Estimates, from a fitted model

# ML-estimated formation enthalpy [eV per atom]; ML-estimated Debye temperature Θ_D [K]; ML-estimated bulk modulus [GPa]; ML-estimated mean atomic volume [Å³]
MgNS3, -0.42 320 30.6 19.39
Al3Ho2, -0.53 345 79 21.2
Ti3ZrGe3, -0.80 429 137 16.77
WZr2C3, -0.77 651 266 11.90
La3B5O12, -3.26 520 131 11.43
K2SiS3, -1.35 230 19.8 27.0
Fe2Al5F21, -3.49 560 64 12.08
MgSeO4, -1.67 482 62 12.03
SmRbCs2Br6, -2.17 120 13.0 42.0
Mn2Ti6P5, -1.14 556 157 14.07
Fe2Ca, 0.06 329 78 17.24
FeZr (space group #221), -0.18 401 140 16.26
Zn4Cr2As2H4O17, -1.54 367 56 11.65
As3Ru, -0.35 388 134 18.08
DyGaCl6, -1.97 171 14.4 28.8
Ni0.01Mn0.99O, -1.99 506 152 10.99
Ru5Y, -0.05 350 206 16.26
Ba2Ce5O12, -3.58 370 117 15.81
Rh2Os, 0.01 470 313 13.73
MoCr4, 0.04 549 177 12.61
Co2.69In0.31O4, -1.36 516 215 9.47
CuI2, -0.23 134 17.6 32.1
ZnSiF6 (space group R-3), -3.20 416 28.7 11.41
TaP2Se6, -0.41 151 16.9 26.1
Gd0.95Dy0.05CoO2.968, -2.61 477 186 10.58
AlB (space group #221), -0.10 712 136 10.46
Co3Y3Ge2O13, -2.51 534 168 11.32
TlSeCo, -0.22 159 39.4 21.0
ScBrF2, -3.49 302 43.0 20.5
YRh3, -0.52 297 164 16.57
Au7F10 (space group #12), -0.78 148 35.3 16.00
TeI3, -0.13 107 10.6 41.2